Output of a DFT surrogate for known or invented materials

Within ML-HSE06, Hg2S4Si in No. 62 is found to have a predicted electronic band gap of 2.22 eV. silica covered by crystalline Nb3Sb was studied in ML-r2SCAN (remark: a learned potential made the glass), where its unrelaxed work of separation equals 1.03 J m-2. Within ML-r2SCAN+rVV10, Pnma gadolinium scandate (100)/Fm-3m copper(110), lattice match 4 (remark: this method failed a lab check) is found to have a separation work of 1.55 J m-2. Within ML-r2SCAN, a dilute solid solution of zirconium in Al (aluminum) is found to have a solution enthalpy referenced to the pure solute element of -1.31 eV. Within ML-r2SCAN+rVV10, Fm-3m zirconia(110)/Fm-3m copper(100), lattice match 2 (remark: this method failed a lab check) is found to have a separation work of 1.42 J m-2. a-ZnPTe (atomic ratio Zn:P:Te = 16:53:31) was studied in ML-r2SCAN (remark: a learned potential made the glass), where its static relative permittivity equals 19.7. Au4HfNiTiZn6 in No. 123 was studied in ML-r2SCAN, where its predicted electronic band gap equals 0.00 eV. Fr2H4PdS2Zn2 in No. 2 was studied in ML-r2SCAN, where its isotope-pure κph at T = 300 K, averaged over directions (BTE, r2SCAN) equals 0.91 W/mK. LiLuSe2 in No. 166 was studied in ML-r2SCAN+rVV10, where its effective hole mass equals 0.70 m0. Within ML-r2SCAN, Hg solute in hcp Co at 400 K is found to have a free energy of grain boundary segregation of -0.66 eV. Within ML-r2SCAN on a learned potential's paths, V_S migration in AlFeMn3S19Y9 in No. 173 (ion charge: -2, path: the easiest) is found to have an E_mig of 1.19 eV. Within an ML model of the study of a defect (r2SCAN, against HSE06's band edges), F on O's site in Li8TaNb7O24 in R3 (remark: further charges may be stable) is found to have a ΔEf of the defect at midgap under optimal growth conditions for its formation of -0.85 eV. In0.25Ga0.75As0.75Sb0.25/In0.25Al0.75As on InAs0.3125P0.6875(001) was studied in ML-HSE06 + SOC (remark: this method failed a lab check), where its conduction band offset ΔEc (positive if lower in In0.25Ga0.75As0.75Sb0.25) equals 0.68 eV. Within ML-r2SCAN, the (0001) surface of ScGaS3 in P3c1 is found to have an ionization potential (IP) of 6.73 eV. Within ML-r2SCAN, AlRb6S3 in No. 2 is found to have a shear modulus G of 3.71 GPa. Nb3Ir on Ga2AsP(001) was studied in ML-r2SCAN, where its specific interface energy γi equals 0.78 J m-2. Within ML-HSE06, yttrium replacing germanium in gamma-GeSe4Sr2 (remark: further charges may be stable) is found to have a (0/1-) level relative to the valence band maximum of 0.72 eV. Within ML-r2SCAN, the (001) surface of Hf2Ta2C3N in P4/mmm is found to have a specific surface energy of 1.61 J m-2. Within ML-r2SCAN+rVV10, P4/nmm NdSF(001)/Cmc21 HfGeTe4(010), lattice match 2 (remark: this method failed a lab check) is found to have a separation work of 0.24 J m-2. the (213) Pd2Si2Yb surface in No. 139 was studied in ML-r2SCAN, where its specific surface energy equals 1.40 J m-2. Er3Zn3Ge2Sb in P63/mmc was studied in ML-r2SCAN+rVV10, where its formation enthalpy equals -0.75 eV atom⁻¹. Within ML-r2SCAN, the (01-11) RhSc2 surface in No. 143 is found to have a r²SCAN ΔE_ads(Cl) of -3.22 eV. the (20-1) Ba3Ga3IrMoSb2 surface in No. 12 was studied in ML-r2SCAN, where its r²SCAN ΔE_ads(O) equals -1.11 eV. Within ML-DD-RSH-CAM, chlorine replacing oxygen in orthorhombic bismuth metasilicate in No. 36 (remark: further charges may be stable) is found to have a (1+/0) level relative to the valence band maximum of 4.75 eV.